Machine-learning estimates, not calculations

With ML-hybrid DFT (HSE06), we obtain for the complex formed by a lithium atom occupying a boron lattice site and an oxygen atom occupying a nitrogen lattice site in BN (F-43m) (remark: shallow levels aren't counted) a donor level (+/0) above Ev of 0.25 eV. With surrogate DFT (r2SCAN), we obtain for diffusion of interstitial iron in SiO2 (P3221) (α-quartz, charge state +3) a migration barrier of 0.21 eV. With ML-estimated hybrid DFT (HSE06), we obtain for the complex formed by a zinc atom occupying a gallium lattice site and interstitial oxygen in β-Ga2O3 an Eb for Zn_Ga[+] + O_i[+] ⇌ (Zn_Ga-O_i)[2+] (energy cost of separating the pair) of 0.43 eV. Calculations on diffusion of interstitial lanthanum in GaSb (F-43m) (zinc-blende, charge state +3) with ML-predicted DFT (r2SCAN) yield a migration barrier of 1.29 eV. Calculations on diffusion of interstitial cadmium in SiC (F-43m) (3C, charge state 0) with estimated hybrid DFT (HSE06) yield a migration barrier of 1.72 eV. Calculations on diffusion of oxygen-site arsenic via oxygen vacancies in Sc2O3 (Ia-3) (bixbyite, charge state +1) with ML-hybrid DFT (HSE06) yield a migration barrier of 2.43 eV. Calculations on the complex formed by a lanthanum atom occupying a zirconium lattice site and cobalt in an interstitial position in monoclinic ZrO2 with ML-estimated hybrid DFT (HSE06) (remark: shallow levels aren't counted) yield a triple donor level (3+/2+) above Ev of 0.28 eV. Calculations on the complex formed by a nitrogen atom occupying a tellurium lattice site and chromium in an interstitial position in ZnTe (F-43m) with ML-predicted hybrid DFT (HSE06) (remark: shallow levels aren't counted) yield a donor level (+/0) above Ev of 0.61 eV. With ML-hybrid DFT (HSE06), we obtain for Cr migration by the interstitial mechanism in C (Fd-3m) (diamond-cubic, charge +3) a migration barrier of 2.27 eV. Calculations on the complex formed by an oxygen atom occupying a fluorine lattice site and a scandium atom occupying a calcium lattice site in fluorite CaF2 with ML-estimated hybrid DFT (HSE06) yield an Eb for O_F[0] + Sc_Ca[+] ⇌ (O_F-Sc_Ca)[+] (energy cost of separating the pair) of 0.24 eV. With ML-hybrid DFT (HSE06), we obtain for the complex formed by a copper atom occupying an aluminum lattice site and a titanium atom occupying an aluminum lattice site in alpha-Al2O3 (R-3c) (remark: shallow levels aren't counted) a double donor level (2+/+) above Ev of 0.17 eV. Calculations on the complex formed by a nitrogen atom occupying an oxygen lattice site and a vacant hafnium site in HfO2 (Pca21) with ML-hybrid DFT (HSE06) yield an Eb for N_O[+] + Va_Hf[-] ⇌ (N_O-Va_Hf)[0] (energy cost of separating the pair) of 4.27 eV. With ML-DFT (r2SCAN), we obtain for Lu migration by the vacancy mechanism in Au (Fm-3m) (fcc, on Au's site, paired with a vacancy of Au) a migration barrier of 1.28 eV. With ML-predicted hybrid DFT (HSE06), we obtain for interstitial K next to interstitial N in diamond cubic Si (Fd-3m) (remark: shallow levels aren't counted) a double donor level (2+/+) above Ev of 0.11 eV. With ML-predicted DFT (r2SCAN), we obtain for diffusion of cobalt-site fluorine via cobalt vacancies in CoSi2 (Fm-3m) (fluorite-type) a migration barrier of 3.08 eV. With ML-hybrid DFT (HSE06), we obtain for Li on Ti's site next to Zr on Ti's site in anatase TiO2 (I41/amd) (remark: shallow levels aren't counted) a transition level (-/3-) above Ev of 1.51 eV. With surrogate hybrid DFT (HSE06), we obtain for the complex formed by a silver atom occupying a gallium lattice site and a silver atom occupying a gallium lattice site in zinc-blende GaAs an Eb for neutral pair from neutral constituents (energy cost of separating the pair) of 0.3 eV. Calculations on Na on Sn's site next to Sn on O's site in rutile SnO2 (P42/mnm) with ML-predicted hybrid DFT (HSE06) (remark: shallow levels aren't counted) yield a transition level (5+/3+) above Ev of 0.91 eV. With estimated hybrid DFT (HSE06), we obtain for the complex formed by a chlorine atom occupying a sulfur lattice site and a lithium atom occupying a molybdenum lattice site in molybdenite (MoS2) (P63/mmc) an Eb for Cl_S[+] + Li_Mo[-] ⇌ (Cl_S-Li_Mo)[0] (energy cost of separating the pair) of 1.61 eV. With estimated hybrid DFT (HSE06), we obtain for the complex formed by arsenic on a lattice site and sodium in an interstitial position in Ge-I an Eb for neutral pair from neutral constituents (energy cost of separating the pair) of 0.11 eV. With ML-hybrid DFT (HSE06), we obtain for the complex formed by a tantalum atom occupying a tungsten lattice site and a zinc atom occupying a tungsten lattice site in 2H-WSe2 (P63/mmc) an Eb for neutral pair from neutral constituents (energy cost of separating the pair) of 0.44 eV. Calculations on diffusion of interstitial cadmium in GaP (F-43m) (zinc-blende, charge state +2) with estimated DFT (r2SCAN) yield a migration barrier of 0.74 eV. Calculations on Fe on La's site next to Mg on La's site in hexagonal La2O3 (P-3m1) with ML-estimated hybrid DFT (HSE06) (remark: shallow levels aren't counted) yield a double acceptor level (-/2-) above Ev of 2.85 eV. With surrogate hybrid DFT (HSE06), we obtain for the complex formed by a phosphorus atom occupying a zirconium lattice site and hydrogen in an interstitial position in ZrHfO4 (Pc) (compositionally ordered alloy) an Eb for P_Zr[+] + H_i[-] ⇌ (P_Zr-H_i)[0] (energy cost of separating the pair) of 1.78 eV. With surrogate DFT (r2SCAN), we obtain for diffusion of interstitial manganese in GaInAs2 (P-4m2) (ordered zinc-blende, charge state +1) a migration barrier of 0.44 eV. With ML-hybrid DFT (HSE06), we obtain for the complex formed by a calcium atom occupying a tungsten lattice site and a vacant tungsten site in 2H-WS2 (P63/mmc) an Eb for Ca_W[-] + Va_W[0] ⇌ (Ca_W-Va_W)[-] (energy cost of separating the pair) of 2.17 eV. Calculations on a vacancy of N next to interstitial Ga in wurtzite GaN (P63mc) with ML-hybrid DFT (HSE06) (remark: shallow levels aren't counted) yield a double donor level (2+/+) above Ev of 2.4 eV. Calculations on the complex formed by an iron atom occupying an indium lattice site and a hafnium atom occupying an indium lattice site in ZnGaInO4 (P2/m) (compositionally ordered alloy) with ML-hybrid DFT (HSE06) yield an Eb for Fe_In[+] + Hf_In[+] ⇌ (Fe_In-Hf_In)[2+] (energy cost of separating the pair) of -0.11 eV. With ML-hybrid DFT (HSE06), we obtain for Zn on Mg's site next to a vacancy of Mg in MgO (Fm-3m) an Eb for EF at midgap (energy cost of separating the pair) of 0.14 eV. Calculations on diffusion of interstitial niobium in Cu2O (Pn-3m) (cuprite, charge state +2) with surrogate DFT (r2SCAN) yield a migration barrier of 0.74 eV. With estimated hybrid DFT (HSE06), we obtain for the complex formed by an antimony atom occupying an aluminum lattice site and a zirconium atom occupying an aluminum lattice site in wurtzite AlN (P63mc) an Eb for EF at the CBM (energy cost of separating the pair) of 1.19 eV. Calculations on Ag on Ge's site next to interstitial Li in rutile GeO2 (P42/mnm) with estimated hybrid DFT (HSE06) yield an Eb for Ag_Ge[0] + Li_i[+] ⇌ (Ag_Ge-Li_i)[+] (energy cost of separating the pair) of 0.5 eV.